Estimated by a model fitted to DFT

Crystal  Space group  System  Method  Pair binding energy (Y_Hf′ + O_i′′ ⇌ (Y_Hf–O_i)′′′, positive if bound) [eV]
monoclinic HfO2  P21/c, no. 14  Y–O complex (Y_Hf–O_i)  estimated DFT-HSE06  -0.07